# Values estimated by a neural network for known or invented materials

Q: What does ML-HSE06, on the structure from r2SCAN give for Sc3MoO6 (R-3)?
A: The optical dielectric constant ε∞ calculated with HSE06 is 4.44.

Q: What does ML-r2SCAN+rVV10 give for a (310)-oriented Cs2MgSnSe4 surface (No. 121)?
A: The surface energy σ is 0.38 J/m².

Task: estimate the ML-r2SCAN+rVV10 result for KRbNaInCl6 (No. 146).
Answer: G-modulus 9.5 GPa

Q: What does ML-DFT (r2SCAN) give for Sc18In4Sn2Ir15 (No. 25)?
A: The compression modulus is 142 GPa.

Q: What does ML-DFT (r2SCAN) give for a (11-2)-oriented KCsZnSiTe4 surface (No. 15)?
A: The surface energy σ is 0.16 J/m².

Task: estimate the ML-DFT (r2SCAN) result for silver(I) metaphosphate (No. 14).
Answer: static dielectric constant κ 7.1

Task: estimate the ML-DFT (r2SCAN) result for Li4Ta2CdO8 (Imm2).
Answer: mh 1.93 m₀

Q: What does ML-DFT (r2SCAN) give for La in Mo at 550 K?
A: The segregation free energy at grain boundaries (ΔF_seg) is -2.16 eV.

Task: estimate the ML-DFT (r2SCAN) result for an amorphous SiO2–HfO2 dielectric stack whose scandium oxide interlayer contains 3.6×10¹⁴ cations per square centimetre (remark: a learned potential made the glass; this method failed a lab check; the HfO2 is largely crystalline).
Answer: ΔVt -0.118 V

Q: What does an ML model of a dielectric-dependent hybrid + SOC give for BaTiO3/La0.5Y0.5ScO3 on PbSnO3(001) (remark: this method failed a lab check)?
A: The conduction band offset of La0.5Y0.5ScO3 with respect to BaTiO3 is 2.77 eV.

Task: estimate the ML-DFT (r2SCAN) result for hafnium dissolved at low concentration in body-centered tetragonal indium metal.
Answer: solution energy E_sol (elemental solute reference) 0.12 eV

Task: estimate the ML-r2SCAN+rVV10 result for anti-rutile-type Ti2N(110) covered by CuPd(110) (remark: this method failed a lab check).
Answer: W_sep 3.74 J/m²

Q: What does ML-r2SCAN+rVV10 with HSE06 band edges give for the indium self-interstitial in In2NbO5 (No. 15) (at the defect's most favorable μ limit) (remark: further charges may be stable)?
A: The defect formation energy at mid-gap is 1.56 eV.

Task: estimate the ML model of a dielectric-dependent hybrid + SOC result for Sr0.5Pb0.5SnO3/BaZr0.75Sn0.25O3 on LaScO3(001) (remark: this method failed a lab check).
Answer: conduction band offset of BaZr0.75Sn0.25O3 with respect to Sr0.5Pb0.5SnO3 1.63 eV

Q: What does ML-hybrid DFT (HSE06) give for Cu3TiTa3O11 (No. 20)?
A: The optical dielectric constant is 5.45.

Q: What does ML-r2SCAN+rVV10 give for amorphous In36Sb23Se23Te18 (remark: a learned potential made the glass)?
A: The ΔE_form is -0.24 eV/atom.